Machine-learning estimates, not calculations

Compound & Symmetry & Case & Method & Result \\
\hline
diamond cubic Si & - & iron at an interstitial site paired with a nitrogen substitutional & estimated HSE06 hybrid DFT & binding energy (positive if they attract) (Fermi level at the valence band's top) 0.55 eV \\
alpha-Al2O3 & R-3c & N on O's site next to Se on O's site & surrogate HSE06 hybrid DFT & binding energy (positive if they attract) (N_O(+1) + Se_O(+2) → N_O–Se_O(+3)) 1.4 eV \\
monoclinic ZrO2 & - & interstitial zirconium paired with a rhenium dopant on a zirconium site & ML-predicted HSE06 hybrid DFT & binding energy (positive if they attract) (Re_Zr(0) + Zr_i(+1) → Re_Zr–Zr_i(+1)) 1.58 eV \\
wurtzite GaN & - & cobalt at an interstitial site paired with a magnesium dopant on a gallium site & estimated HSE06 hybrid DFT & binding energy (positive if they attract) (Mg_Ga(-1) + Co_i(+1) → Mg_Ga–Co_i(0)) 0.77 eV \\